Values estimated by a neural network for real and hypothetical materials (not calculations)

crystal	symmetry	system	theory	remark	result
BaSrZn2O2Se2	P3m1	P on O's site, in the growth that favours it most	ML-r2SCAN with HSE06 band edges	further charges may be stable	formation energy with the Fermi level at midgap 3.40 eV
HfB2O5	#14	H_i defect	an ML model of the study of a defect (r2SCAN, against HSE06's band edges, with one trapped carrier's self-interaction removed)	further charges may be stable	defect formation energy E_f (EF at midgap, most favorable chemical potentials) 1.48 eV
Ag2CdSnSe2S2	#5	N_S defect, Δμ at the growth limit of lowest defect ΔHf	ML-r2SCAN with HSE06 band edges	further charges may be stable	formation energy with the Fermi level at midgap 3.61 eV
MgCo4O8	C2	interstitial H	an ML model of the study of a defect (r2SCAN, against HSE06's band edges)	further charges may be stable	defect formation energy E_f (EF at midgap, most favorable chemical potentials) 0.35 eV
pyrochlore Cd2Ta2O7	-	H_i defect	an ML model of the study of a defect (r2SCAN, against HSE06's band edges)	further charges may be stable	defect formation energy E_f (EF at midgap, most favorable chemical potentials) -0.26 eV
Nd10Se19	#86	V_Se defect, Δμ at the growth limit of lowest defect ΔHf	ML-r2SCAN with HSE06 band edges	further charges may be stable	formation energy with the Fermi level at midgap 0.52 eV
Cd3SeS2	Fdd2	Dy on Cd's site, in the growth that favours it most	ML-r2SCAN+rVV10 with HSE06 band edges	further charges may be stable	formation energy with the Fermi level at midgap 0.45 eV
orthorhombic BiNbO4	-	Nb_Bi defect, Δμ at the growth limit of lowest defect ΔHf	ML-r2SCAN with HSE06 band edges	further charges may be stable	formation energy with the Fermi level at midgap 0.71 eV